Surrogate-model predictions for real and hypothetical materials

At the ML-r2SCAN+rVV10 level, SbAs₃Te₆ (P2₁/m, #11) shows a C12 of 18 GPa.
At the ML-HSE06 hybrid DFT level, the Y₂ZrSO₄(110) surface (I4/mmm, #139) (from the bulk band edges) shows a conduction band minimum below the vacuum level of 2.36 eV.
According to ML-r2SCAN+rVV10, Sr₂CdAs (Amm2, #38) has an interband contribution to ε_2 at 1.5 eV of 6.8.
According to ML-HSE06 hybrid DFT, TiMn₂Se₄ (Fd3̄m, #227) has a predicted energy gap including spin-orbit interaction of 1.37 eV.